Zr3Ir on ZnO(0001)
functional: ML-r²SCAN
γ_int: -5.5 J m⁻²

GaSb(110) with an Y2In overlayer
functional: ML-r²SCAN
γ_int: -1.2 J m⁻²

La2Sn5 on AlGaAs2(001)
functional: ML-r²SCAN
γ_int: 0.0 J m⁻²

In2AsP(001) with a Mo5Si3 overlayer
functional: ML-r²SCAN
γ_int: 1.2 J m⁻²

La3Se4 on Si(001), with segregated Er
functional: ML-r²SCAN
γ_int: 0.6 J m⁻²

YH2 on β-Ga2O3(001)
functional: ML-r²SCAN
γ_int: -3.3 J m⁻²

Ge(110) with a Mg2La overlayer
functional: ML-r²SCAN
γ_int: -1.2 J m⁻²

InGaP2(110) with a TaCr2 overlayer
functional: ML-r²SCAN
γ_int: 0.7 J m⁻²

CdZnTe2(001) with a ScNi2 overlayer
functional: ML-r²SCAN
γ_int: 0.3 J m⁻²

Ga2AsSb(001) with a Ti3SiC2 overlayer
functional: ML-r²SCAN
γ_int: -0.7 J m⁻²

AlN(0001) with a TiNi2Ga overlayer
functional: ML-r²SCAN
γ_int: 2.1 J m⁻²

HfOs on Si(110), with segregated Ba
functional: ML-r²SCAN
γ_int: 0.9 J m⁻²

AlGaN2(000-1) with a NiSi2 overlayer
functional: ML-r²SCAN
γ_int: 1.1 J m⁻²

α-Ga2O3(0001) with a ScAg overlayer
functional: ML-r²SCAN
γ_int: -5.4 J m⁻²

AlSb(110) with an YAs overlayer
functional: ML-r²SCAN
γ_int: 0.7 J m⁻²

Sc3CoC4 on Si(001), with segregated Se
functional: ML-r²SCAN
γ_int: 0.1 J m⁻²

Si(111) with a NiZn overlayer, with interfacial Sb
functional: ML-r²SCAN
γ_int: 0.4 J m⁻²

SiGe(100) with a NiP overlayer
functional: ML-r²SCAN
γ_int: 1.1 J m⁻²

GaSb(100) with a Pt3Te4 overlayer
functional: ML-r²SCAN
γ_int: 0.3 J m⁻²

Si(110) with a Co2Si overlayer, with interfacial Bi
functional: ML-r²SCAN
γ_int: 0.9 J m⁻²

Si(100) with a RhAs overlayer, with interfacial Te
functional: ML-r²SCAN
γ_int: 0.5 J m⁻²

NbAl3 on GaSb(001)
functional: ML-r²SCAN
γ_int: 1.4 J m⁻²

CuAl2 on Ge(001)
functional: ML-r²SCAN
γ_int: 0.9 J m⁻²

AlGaN2(0001) with a LaNi3 overlayer
functional: ML-r²SCAN
γ_int: 0.7 J m⁻²